Surrogate-model predictions for real and hypothetical materials (not simulated directly):

According to ML-r2SCAN with HSE06's shift, a-GaSiTe (atomic ratio Ga:Si:Te = 19:32:49) (remark: a learned potential made the glass; this method failed a lab check) has a predicted Tauc bandgap E<sub>g</sub> of 1.04 eV.
According to ML-r²SCAN, Sr<sub>5</sub>Co<sub>4</sub> [P6<sub>3</sub>/mcm, no. 193] has an E<sub>form</sub> of 0.20 eV atom⁻¹.
At the ML-r²SCAN level, Y<sub>2</sub>W<sub>3</sub>Si<sub>4</sub> [Pnma, no. 62] shows a bulk resistivity at room temperature of 93 uOhm cm.
According to ML-r²SCAN, Ni alloyed with O (T = 400 K) has a Gibbs energy of GB segregation of -1.33 eV.
According to ML-r2SCAN+rVV10, Li<sub>2</sub>CaOS [P6<sub>3</sub>/mmc, no. 194] (absolute temperature 300 K) has a phonon thermal conductivity of the isotopically pure crystal of 8.2 W m-1 K-1.
According to ML-r2SCAN with HSE06's shift, a-AsSbTe (atomic ratio As:Sb:Te = 16:35:49) (remark: a learned potential made the glass; this method failed a lab check) has a predicted Tauc bandgap E<sub>g</sub> of 0.59 eV.
At the ML-r²SCAN level, InN<sub>3</sub> (110) [Pm-3m, no. 221] shows a workfunction of 4.44 eV.
According to ML-r²SCAN, a neutral aluminum-site vacancy in Al<sub>3</sub>CoMoPd<sub>5</sub> [Cmmm, no. 65] (Al-rich) has a defect formation enthalpy ΔH<sub>f</sub> of 2.59 eV.
At the ML-HSE level, K4Si6P9N [P-3] shows an electronic part of the relative permittivity (ε<sub>el</sub>) of 6.11.
According to ML-r2SCAN+rVV10, Fm-3m SrTe(100) on R-3m NaInSe2(10-14) (remark: this method failed a lab check) has a W<sub>sep</sub> of 0.48 J m-2.
According to ML-r²SCAN, a crystalline W<sub>3</sub>ZrC<sub>4</sub> electrode on HfSiO<sub>4</sub> (remark: a learned potential made the glass; this method failed a lab check) has a Φ<sub>m</sub>,eff of 4.36 eV.
According to ML-r²SCAN, Pd alloyed with Ir (T = 450 K) has a Gibbs energy of GB segregation of -0.15 eV.